Estimates from a network trained on simulations for real and hypothetical materials (not calculations)

Ra4Bi6O13 (No. 38) was studied in ML-HSE06, where its αel equals 60 Å³ per formula unit. a KNdS2(0001)/Bi2O3(10-1) junction was studied in ML-r2SCAN+rVV10, where its dipole potential step across the interface equals -1.9 eV. the interface between Ni(111) and BaWO4(101) (scheelite type) was studied in ML-r2SCAN+rVV10 (remark: this method failed a lab check), where its adhesion work (no more than twice the surface energy of the metal) equals 0.6 J/m^2. Within ML-r2SCAN+rVV10 with HSE06 band edges, the V_Cu defect in Cu2BeSiO4 (No. 121) (remark: further charges may be stable) is found to have a trap depth Ec − Et (0/-) of 2.0 eV.